# Estimates from a network trained on simulations for possibly hypothetical materials

compound & symmetry & system & functional & remark & result \\
\hline
Mg2Si2As3P & C2 & In on Mg's site, in the growth that favours it most & ML-r²SCAN with HSE06 band edges & further charges may be stable & defect formation energy at mid-gap 0.25 eV \\
tetragonal Gd$_2$Si$_2$GeO$_8$ & P4$_1$2$_1$2 & Mg atom occupying an O lattice site & an ML model of the study of a defect (r²SCAN+rVV10, against HSE06's band edges, with one trapped carrier's self-interaction removed) & further charges may be stable & defect formation energy for a midgap Fermi level, minimized over the allowed atomic chemical potentials 4.76 eV \\
sillenite TiBi$_{12}$O$_{20}$ & - & vanadium atom occupying a Ti lattice site, in the growth that favours it most & ML-r²SCAN with HSE06 band edges & further charges may be stable & defect formation energy at mid-gap -1.09 eV \\
rhombohedral AlInO$_3$ & R3c & Na interstitial & an ML model of the study of a defect (r²SCAN, against HSE06's band edges) & further charges may be stable & defect formation energy for a midgap Fermi level, minimized over the allowed atomic chemical potentials 2.83 eV \\
trigonal La$_2$O$_3$ & P-3m1 & F atom occupying an O lattice site, in the growth that favours it most & ML-r²SCAN with HSE06 band edges & further charges may be stable & defect formation energy at mid-gap -1.47 eV \\
tetragonal Cd$_2$HgMgS$_4$ & I-42m & Co atom occupying a Cd lattice site, in the growth that favours it most & ML-r²SCAN+rVV10 with HSE06 band edges & further charges may be stable & defect formation energy at mid-gap 0.22 eV \\
monoclinic Si$_2$Cl$_5$ & C2/m & Au interstitial & an ML model of the study of a defect (r²SCAN+rVV10, against HSE06's band edges) & further charges may be stable & defect formation energy for a midgap Fermi level, minimized over the allowed atomic chemical potentials 1.54 eV \\
tetragonal La$_2$O$_2$Te & I4/mmm & F atom occupying a Te lattice site, in the growth that favours it most & ML-r²SCAN with HSE06 band edges & further charges may be stable & defect formation energy at mid-gap -0.11 eV \\
monoclinic Ta$_2$Ca$_4$O$_9$ & P2$_1$/c & Cl atom occupying an O lattice site, in the growth that favours it most & ML-r²SCAN with HSE06 band edges & further charges may be stable & defect formation energy at mid-gap 0.48 eV \\
monoclinic CdCu$_2$GeTe$_3$S & Cm & Cr atom occupying a Cu lattice site, in the growth that favours it most & ML-r²SCAN+rVV10 with HSE06 band edges & further charges may be stable & defect formation energy at mid-gap 1.62 eV \\
monoclinic SnAs$_2$O$_4$ & P2$_1$/c & As interstitial, in the growth that favours it most & ML-r²SCAN+rVV10 with HSE06 band edges & further charges may be stable & defect formation energy at mid-gap 2.81 eV \\
cubic Cr$_2$CaSe$_4$ & Fd-3m & vacant Ca site, in the growth that favours it most & ML-r²SCAN+rVV10 with HSE06 band edges & further charges may be stable & defect formation energy at mid-gap 0.97 eV \\
monoclinic MgCu$_2$SiSe$_3$S & Cm & N atom occupying a Se lattice site, in the growth that favours it most & ML-r²SCAN with HSE06 band edges & further charges may be stable & defect formation energy at mid-gap 2.10 eV \\
orthorhombic Nb$_2$SrO$_6$ & C222$_1$ & Sr-on-Nb antisite, in the growth that favours it most & ML-r²SCAN with HSE06 band edges & further charges may be stable & defect formation energy at mid-gap 3.46 eV \\
monoclinic Sn$_2$Zn$_2$Sb$_3$As & C2 & Ni atom occupying a Sn lattice site & an ML model of the study of a defect (r²SCAN+rVV10, against HSE06's band edges) & further charges may be stable & defect formation energy for a midgap Fermi level, minimized over the allowed atomic chemical potentials 1.60 eV \\
orthorhombic GaYO$_3$ & Pnma & Cu interstitial & an ML model of the study of a defect (r²SCAN, against HSE06's band edges) & further charges may be stable & defect formation energy for a midgap Fermi level, minimized over the allowed atomic chemical potentials 4.37 eV \\